Tb2NdGeO7 (C2/m) was studied in ML-DFT (r2SCAN), where its hole mass equals 2.97 m_e.

Within ML-DFT (r2SCAN), FePb2WO6 (P-1) is found to have a hole mass of 12.0 m_e.

Within ML-DFT (r2SCAN), PbHfSi₂O₇ (C2) is found to have a hole mass of 2.10 m_e.

Within ML-DFT (r2SCAN), CsLiHfF₆ (P3̄1c) is found to have a hole mass of 20.9 m_e.